{"compound": "Mg-Pd-Pt compound Mg2Pd3Pt", "space_group": "Cmmm", "method": "ML-r²SCAN", "universal anisotropy factor A_U": 1.52}